Approximate values from a learned model for possibly hypothetical materials (not first-principles results).

[ML-DFT-r2SCAN] HfCo₄Pd (F4̄3m, No. 216): ħω_p = 3.60 eV
[ML-r2SCAN+rVV10] NaScZr₂S₆ (P3̄1m, No. 162), at 300 K: isotopically pure lattice thermal conductivity = 3.6 W m⁻¹ K⁻¹
[ML-DFT-HSE06] Sb35Ru37 (P-42m): estimated bandgap = 0.00 eV
[ML-DFT-r2SCAN] Al₅S₈ (F4̄3m, No. 216), (100)-oriented surface: r²SCAN ΔE_ads(S) = 0.37 eV
[ML-r2SCAN+rVV10] HfO₂ (100) (P4₂/nmc)/Y₂Si₂O₇ (110) (C2/m) (remark: this method failed a lab check): ideal work of separation = 2.15 J m⁻²
[ML-DFT-r2SCAN] Y4CoTe3 (P2/c): estimated bandgap = 0.00 eV
[ML-r2SCAN+rVV10 with HSE06 band edges] W(110) on Si2N2O(010) (sinoite structure): φ_Bn = 3.89 eV
[ML-HSE06+SOC] Cd₀.₅₆₂₅Mg₀.₄₃₇₅S₀.₅Se₀.₅–InₓAl₁₋ₓAs (x = 0.0625) heterointerface on InP(110) (remark: this method failed a lab check): conduction band offset (In₀.₀₆₂₅Al₀.₉₃₇₅As relative to Cd₀.₅₆₂₅Mg₀.₄₃₇₅S₀.₅Se₀.₅) = 0.55 eV
[ML-DFT-HSE06] Y4N2Te2S (C2/m), (001) surface, from the bulk band edges: ionization energy = 5.79 eV
[ML-r2SCAN+rVV10] Na₁₆PtIn₁₅Te₂₄Se₈ (P1, No. 1): bulk modulus B = 23.1 GPa
[ML-r2SCAN and r2SCAN+rVV10] CaLi₂Te₂ (P3̄m1, No. 164): static dielectric constant ε_0 = 9.3
[ML-r2SCAN with HSE06's shift] amorphous SbSeS (atomic ratio Sb:Se:S = 13:16:71) (remark: a learned potential made the glass; this method failed a lab check): estimated Tauc gap energy E_T = 1.81 eV